ML-r²SCAN+rVV10 predicts that an IrO2(110) contact to ML MoSi2N4 has an unrelaxed interfacial cleavage energy of 0.5 J/m^2.
ML-r²SCAN+rVV10 gives Cs2InBiCl8 (P21/c) a compression modulus of 17 GPa.